# Predictions of a model fitted to DFT for known or invented materials (not calculations)

ML-r2SCAN+rVV10 gives C10H10N4O2 (P-1, no. 2) a valence-band hole effective mass of 6.3 mₑ. ML-r²SCAN predicts that the (031) surface of TaPt (Amm2) has a vacuum work function of 4.62 eV. ML-r²SCAN gives a (1 0 0) slab of MgCa3Se4 (P-43m, no. 215) (from the bulk band edges) a VBM depth below vacuum of 5.55 eV. ML-r²SCAN gives Sc2PtAl3 (P63/mmc) an unscreened plasma frequency of 3.22 eV. ML-r²SCAN gives the (201) surface of BaCa4MgZnN7 (P4/mmm) a surface formation energy of 0.71 J m-2. ML-r²SCAN gives amorphous Sc64As36 oxynitride with 23% N (remark: a learned potential made the glass) an energy of formation of -2.53 eV atom⁻¹. ML-r2SCAN with HSE06 band edges gives interstitial H in Sb6ZnO7(VO4)2 (C2, no. 5) (Δμ at the growth limit of lowest defect ΔHf) (remark: further charges may be stable) an E_form (EF at midgap) of 0.38 eV. ML-r²SCAN predicts that the (102) surface of La2Fe4MnSi3 (P-4m2) has a H adsorption energy (r2SCAN) of -0.87 eV. ML-r2SCAN+rVV10 with HSE06 band edges gives Sr(111) bonded to α-cristobalite-type SiO2(101) a Schottky barrier Φn of 1.86 eV. ML-r2SCAN+rVV10 with HSE06 band edges gives P42/mnm ZnF2(100) on R3m InSe(0001) a hole barrier from ZnF2 into InSe of -4.40 eV. ML-r²SCAN predicts that Y5CuS4 (P2/m, no. 10) has a predicted electronic band gap of 0.00 eV. ML-r²SCAN gives a (1 0 1) slab of cesium hydrogen fluoride (I4/mcm, no. 140) (from the bulk band edges) a VBM depth below vacuum of 7.36 eV. ML-r2SCAN+rVV10 gives Re(0001) bonded to B-terminated Ta2B(001) (remark: this method failed a lab check) a separation work of 5.44 J m-2. an ML model of the study of adsorption in HSE06+D4 (starting from r2SCAN's structures) predicts that the (0001) surface of Lu2ZrN2 (P-3m1) has a sulfur adsorption energy E_ads at the HSE06-D4 level of -3.84 eV. an ML model of a learned potential predicts that amorphous Ge28Mn11Sb11Se34Te16 has a mass density of 4.92 g cm⁻³. ML-r2SCAN+rVV10 gives Au(111) on PdCoO2(01−12) (delafossite structure) (remark: this method failed a lab check) a separation work of 1.44 J m-2. ML-r2SCAN with HSE06 band edges predicts that a vacant Ir site in IrAsS (P213, no. 198) (remark: further charges may be stable) has an acceptor ionization energy (0/-1) of 1.23 eV. ML-r2SCAN+rVV10 gives Fm-3m Pb(100) on top of R-3m MoB2(10-14) (remark: this method failed a lab check) an ideal work of separation (W_sep) of 1.69 J m-2. ML-r²SCAN gives amorphous Si0.56Sc0.19Al0.16La0.09O1.273N0.338 (remark: a learned potential made the glass) a predicted band gap including tail states of 3.38 eV. ML-r2SCAN+rVV10 predicts that amorphous Si54C34O12 at 2.331 g/cm³ (remark: a learned potential made the glass) has a formation energy E_f of -0.22 eV atom⁻¹. ML-r2SCAN+rVV10 predicts that monolayer MoSi2N4 on a TiC(100) electrode has an unrelaxed W_sep of 0.39 J m-2. ML-r²SCAN gives La4O4BrCl3 (P4mm, no. 99) (temperature: 300) an isotropic average of the lattice thermal conductivity tensor at 300 K without isotopic disorder (phonon Boltzmann equation, r2SCAN meta-GGA) of 4.0 W/(m·K). ML-r²SCAN gives a film of SnTa on amorphous HfO2 (remark: a learned potential made the glass; this method failed a lab check) an effective work function of 4.37 eV. ML-r²SCAN predicts that ScAlNi2Sn2 (Pmn21, no. 31) has a predicted electronic band gap of 0.00 eV.